We used a machine-learned model to estimate what the named method would give for every value below; these are not calculations or measurements. Some random noise has been added.

Estimated solute segregation energy (energy with the dopant at its preferred interface site less that with it in the semiconductor) for NiSi on Ge(110) with interstitial N at the interface (remark: an idealized interface) (ML-estimated r2SCAN): -1.84 eV.
If you need the best-site segregation energy (interface minus semiconductor interior) for the Sn-on-Si substitution at the Nb3Ge (A15)/Si(001) interface (remark: an idealized interface), ML-estimated r2SCAN gives about 0.0 eV.
With exchange and correlation described by ML-estimated r2SCAN, the segregation energy (energy change on moving the dopant from inside the semiconductor to its most stable interface site) for one Ta atom in an interstitial position at the buried interface of NiSi (MnP type)-covered Ge(111) (remark: an idealized interface) is -2.9 eV.
The predicted dopant segregation energy (best interface site relative to the semiconductor interior, negative if the interface is preferred) for an extra Ti atom between lattice sites at the interface of Ge(111) with an overlayer of Y (hcp) (remark: an idealized interface), using ML-estimated r2SCAN, is about -3.6 eV.
System: a single Fe interstitial at the SiGe(110) face beneath a layer of Nb3Ge (remark: an idealized interface); functional: ML-estimated r2SCAN; energy of segregation (dopant at the optimal interface site minus dopant in the semiconductor): -2.31 eV.
In the case of Sn on a host lattice site placed at the YPt2-on-Si(110) interface (remark: an idealized interface), the segregation energy (energy change on moving the dopant from inside the semiconductor to its most stable interface site) from ML-estimated r2SCAN is -0.35 eV.
ML-estimated r2SCAN segregation energy (final minus initial energy as the dopant leaves the semiconductor interior for the best interface site) for a single Pt interstitial at the junction of Gd and Si(001) (remark: an idealized interface): about -4.6 eV.
Checked the ML-estimated r2SCAN bulk-to-interface segregation energy for a single B interstitial at the interface that Ge(001) forms with Yb3Si5 (remark: an idealized interface) and got -1.4 eV.
As for amorphous TiZrO4 on Ge(001) with C occupying one Ge site at the interface (remark: an idealized interface; a learned potential made the glass), the bulk-to-interface segregation energy with ML-estimated r2SCAN comes out at about -1.1 eV.
Evaluating the solute segregation energy (energy with the dopant at its preferred interface site less that with it in the semiconductor) for one Zr atom in an interstitial position where Y3Ge5 meets Si(111) (remark: an idealized interface) with ML-estimated r2SCAN gives -0.5 eV.
When the Mo_i defect at the boundary between Ge(110) and a film of YNi (relaxed from COD 2106095) (remark: an idealized interface) is treated with ML-estimated r2SCAN, the segregation energy (negative when the best interface site is more stable than a site inside the semiconductor) is about -2.9 eV.
For the amorphous AlLaO3/Ge(001) heterointerface hosting B occupying one Ge site (remark: an idealized interface; a learned potential made the glass), ML-estimated r2SCAN gives the segregation energy (dopant energy at the best interface site minus that inside the semiconductor) as about -2.0 eV.
